Rough figures, taken from calculations and perturbed at random.

Approximate HSE06 | vanadium hopping between interstitial positions in InP (triply positive, unpaired electrons: 2) (remark: The program warned of excitonic_instability at the lowest form or on the highest hop, so an electronic state may not be the lowest) | 3D migration barrier | 1.4 eV
In the approximate HSE06 description of H hopping between interstitial positions in ordered zinc-blende SiGe (singly negative), the 3D migration barrier is about 0.73 eV.
Our approximate HSE06 estimate of the E_m in the (0 0 1) plane for vacancy-assisted diffusion of substitutional Ga on Zn sites in ZnO (singly negative) is 1.36 eV.
Note that the approximate r2SCAN E_mig along [1 0 1] for Sb migration by the interstitial mechanism in ZrO2 (P21/c, monoclinic, charge +5) (remark: r2SCAN's barrier changed by -0.31 eV from the smaller supercell to the larger, so it may not be converged in the cell's size) is about 2.48 eV.
Question: For Te migration by the vacancy mechanism in AlAs (F-43m, zinc-blende, on As's site, paired with a vacancy of As, charge 0), what is the 3D migration barrier in approximate HSE06? Answer: about 2.20 eV.
What does approximate HSE06 give for the E_mig along [1 2 1̄] of S hopping between interstitial positions in rhombohedral LaAlO₃ (doubly positive)? about 1.93 eV.
The 3D migration barrier that approximate r2SCAN assigns to Ga hopping between interstitial positions in tetragonal SrTiO₃ (triply positive) is about 0.19 eV.
The approximate HSE06 value of the E_mig along [0 0 1] for As hopping between interstitial positions in rutile SnO₂ (net charge +5) is about 1.16 eV.
In the case of Zr hopping between interstitial positions in rhombohedral YOF (net charge +4) (remark: In r2SCAN the search met a form with two or more host atoms on other elements' sites, 3.4 eV under the path's top; The lowest form's or the saddle's largest moves, in the smaller cell and then in HSE06, add up to over 0.8 Å, so HSE06's value is less sure), the E_m in the (0 0 1) plane from approximate HSE06 is 3.65 eV.
At the approximate r2SCAN level, the 3D migration barrier for Ni hopping between interstitial positions in ZnTe (net charge 0) is about 0.71 eV.
